Machine-learning estimates, not calculations

Task: estimate the ML-predicted DFT-HSE06 result for the Ni_i–N_O center in α-Al2O3.
Answer: complex binding energy (positive = bound) for Fermi level at the valence band maximum -2.62 eV